Values estimated by a neural network (not simulated directly):

crystalline Ca₃CuN₄ electrode on amorphous Al₂O₃ by ML-r2SCAN (remark: a learned potential made the glass; this method failed a lab check) -> WF_eff 3.5 eV
TaNi on amorphous HfO2 by ML-r2SCAN (remark: a learned potential made the glass; this method failed a lab check) -> WF_eff 3.9 eV
Ca₃V electrode on amorphous SiO₂ by ML-r2SCAN (remark: a learned potential made the glass; this method failed a lab check) -> WF_eff 3.0 eV
Ir₃Sb electrode on amorphous HfSiO₄, with 2 O/nm² at the interface by ML-r2SCAN (remark: a learned potential made the glass; this method failed a lab check) -> WF_eff 5.4 eV
Ba₃Lu electrode on amorphous HfO₂ by ML-r2SCAN (remark: a learned potential made the glass; this method failed a lab check) -> WF_eff 3.2 eV
WSi electrode on amorphous HfO₂, with 4.5 O/nm² at the interface by ML-r2SCAN (remark: a learned potential made the glass; this method failed a lab check) -> WF_eff 4.4 eV
crystalline CoN on amorphous Al2O3 by ML-r2SCAN (remark: a learned potential made the glass; this method failed a lab check) -> WF_eff 4.4 eV
Pt3Tl on amorphous HfO2 by ML-r2SCAN (remark: a learned potential made the glass; this method failed a lab check) -> WF_eff 4.7 eV